Machine-learning estimates, not calculations

[ML-estimated r²SCAN+rVV10] hexagonal Pt₂B(0001)/hexagonal ZnO(101̄0) junction (remark: this method failed a lab check: work of separation): interface separation energy = 1.9 J m⁻²
[ML-estimated r²SCAN+rVV10] cubic InAs(100)/zinc-blende ZnTe(100) junction: interface separation energy = 2.2 J m⁻²